crystal	space group	case	theory	remark	formation energy (EF = Eg/2) [eV]
hexagonal Y3MnAlS7	P63	V(Y) defect, in the growth that favours it most	ML-r²SCAN with HSE06 band edges	further charges may be stable	1.00